A fitted model's guesses for materials that may not exist.

ML-DFT-HSE06 predicts that Sb₈H₁₉VO₈ [P1̄, no. 2] has an estimated bandgap of 2.44 eV. ML-DD-r2SCANH with spin-orbit coupling predicts that Y6InCu2BiWO16 [P21/m] has an estimated bandgap of 2.70 eV.